Te₁₀TaV₁₇S₄₈ (space group C2/m, No. 12) was studied in ML-r2SCAN, where its shear modulus equals 16.5 GPa.